Surrogate-model predictions

formula; space group; case; method; remark; result
m-hafnium(IV) oxide; -; substitutional P on the O site paired with a K interstitial; surrogate HSE06 hybrid DFT; -; binding energy (P_O^{•••••} + K_i^{•} → (P_O–K_i)^{••••••}, positive if bound) -0.67 eV
rutile germanium(IV) oxide; P42/mnm, tetragonal; substitutional C on the O site paired with substitutional Sc on the Ge site; surrogate HSE06 hybrid DFT; -; binding energy (Fermi level in the middle of the gap, positive if bound) 0.93 eV
InP (indium monophosphide); -; substitutional As on the In site paired with substitutional S on the P site; ML-predicted HSE06 hybrid DFT; -; binding energy (As_In^{×} + S_P^{•} → (As_In–S_P)^{•}, positive if bound) 0.71 eV
CdTe (cadmium(II) telluride); -; V_Cd-mediated Nb_Cd diffusion, 2- charge state; estimated r2SCAN meta-GGA; -; migration barrier 1.39 eV
rhombohedral perovskite lanthanum aluminium oxide; -; substitutional B on the Al site paired with substitutional Sn on the Al site; ML-estimated HSE06 hybrid DFT; -; binding energy (B_Al^{••} + Sn_Al^{•} → (B_Al–Sn_Al)^{•••}, positive if bound) -0.07 eV
C (carbon); Fd-3m, cubic; V_C-mediated Zn_C diffusion, diamond-cubic, 2+ charge state; ML-predicted r2SCAN meta-GGA; -; migration barrier 7.2 eV
zircon-type hafnium(IV) silicate; -; substitutional Cd on the Hf site paired with a Ni interstitial; surrogate HSE06 hybrid DFT; -; binding energy (Cd_Hf′′ + Ni_i′′ → (Cd_Hf–Ni_i)′′′′, positive if bound) -0.76 eV
monoclinic ZrO2; P21/c; Mg on Zr's site next to Na on Zr's site; estimated HSE06 hybrid DFT; shallow levels aren't counted; E(0/−1) - E_VBM 0.82 eV
Si (elemental silicon); -; Ag substitutional paired with a K interstitial; ML-HSE06 hybrid DFT; -; binding energy (Fermi level in the middle of the gap, positive if bound) 0.62 eV
SrTiO3 (strontium titanium trioxide); I4/mcm, tetragonal; Al diffusing interstitially, tetragonal, 1+ charge state; ML-r2SCAN meta-GGA; -; migration barrier 1.24 eV
TiO2 (titanium(IV) oxide); I41/amd, tetragonal; F diffusing interstitially, anatase, 1- charge state; ML-r2SCAN meta-GGA; -; migration barrier 0.56 eV
GaAs (gallium monoarsenide); -; substitutional W on the Ga site paired with a missing Ga atom; ML-predicted HSE06 hybrid DFT; -; binding energy (Fermi level at the conduction band minimum, positive if bound) 0.68 eV